Properties predicted by machine learning for possibly hypothetical materials

Crystal & Space group & System & Method & Remark & Charge-state transition level (+1/0) referenced to the VBM [eV] \\
\hline
copper magnesium tin telluride (Cu₂MgSnTe₄) & I4̄2m, No. 121 & Sn(Mg) center & ML-hybrid DFT (HSE06) & further charges may be stable & 0.5 \\
cesium nitrite & P4₂/ncm, No. 138 & V(O) center & ML-DFT (r2SCAN) & further charges may be stable & 1.6 \\
germanium disulfide & P2₁/c, No. 14 & Co(Ge) center & ML-hybrid DFT (HSE06) & further charges may be stable & 0.2 \\
Rb4Y3ZnN3Cl2O2 & Imm2 & N vacancy & ML-hybrid DFT (HSE06) & further charges may be stable & 2.6 \\
Ca2CO4 & Pnma & Ho on Ca's site & ML-hybrid DFT (HSE06) & further charges may be stable; 4f levels left out & 5.7 \\
ZnSiAsSb & I2₁2₁2₁, No. 24 & Eu(Zn) center & ML-r2SCAN with HSE06 band edges & further charges may be stable & 0.3 \\
BeSi₆O₈ & P1, No. 1 & V(O) center & ML-r2SCAN with HSE06 band edges & further charges may be stable & 0.6 \\
holmium oxyfluoride & P4/nmm, No. 129 & O(F) center & ML-r2SCAN with HSE06 band edges & further charges may be stable; 4f levels left out & 0.5 \\